# Predictions of a model fitted to DFT

ML-r²SCAN predicts that Sn and La on each other's sites in La3Sn4 (space group Cmcm) (charge: 0) has a formation energy of a pair of neighbouring anti-site defects of 2.49 eV. ML-r2SCAN+rVV10 gives ZrF3 (space group C2/m) a CBM effective mass of 2.62 m_0.